A fitted model's guesses for known or invented materials.

barium copper boride Ba2Cu3B5 (Ibam, orthorhombic) by ML-DFT (r2SCAN) → interband ε2 (2 eV) 11.0
Mg2Ge3Co3 (Pmmm) by ML-DFT (r2SCAN) → interband ε2 (2 eV) 19.6
Ba3Ni(AlN)3 (P63/m, hexagonal) by ML-DFT (r2SCAN) → interband ε2 (2 eV) 6.49
gold silicide Au3Si (Pmmn, orthorhombic) by ML-DFT (r2SCAN) → interband ε2 (2 eV) 22.9
V2Ta2NbC5 (R3m) by ML-DFT (r2SCAN) → interband ε2 (2 eV) 17.1
O6Ni5 (Immm, orthorhombic) by ML-DFT (r2SCAN) → interband ε2 (2 eV) 6.9
Ca6Ni2Au intermetallic (Immm, orthorhombic) by ML-DFT (r2SCAN) → interband ε2 (2 eV) 11.5
La5Se5S (C2/m, monoclinic) by ML-r²SCAN+rVV10 → interband ε2 (2 eV) 1.17